## Zr2VSi6 in C222
ML-r²SCAN results
figure of merit ρλ along the optimal transport axis: 15.8 ×10⁻¹⁶ Ω m²

## MoNbGaC in P-6m2
ML-r²SCAN results
figure of merit ρλ along the optimal transport axis: 9.8 ×10⁻¹⁶ Ω m²

## Sc<sub>6</sub>SiP<sub>2</sub>S<sub>3</sub> in C2/m
ML-r²SCAN+rVV10 results
figure of merit ρλ along the optimal transport axis: 17.6 ×10⁻¹⁶ Ω m²

## La<sub>2</sub>NiIr<sub>4</sub>Pt<sub>3</sub> in P-42m
ML-r²SCAN results
figure of merit ρλ along the optimal transport axis: 14.2 ×10⁻¹⁶ Ω m²

## BaZn<sub>5</sub> in P6/mmm
ML-r²SCAN results
figure of merit ρλ along the optimal transport axis: 12.0 ×10⁻¹⁶ Ω m²

## Y5Au4In in P4/mmm
ML-r²SCAN results
figure of merit ρλ along the optimal transport axis: 13.7 ×10⁻¹⁶ Ω m²

## YbRhCuZn in I-4m2
ML-r²SCAN results
figure of merit ρλ along the optimal transport axis: 11.6 ×10⁻¹⁶ Ω m²

## CaPd15Bi4 in P4/mmm
ML-r²SCAN results
figure of merit ρλ along the optimal transport axis: 18.2 ×10⁻¹⁶ Ω m²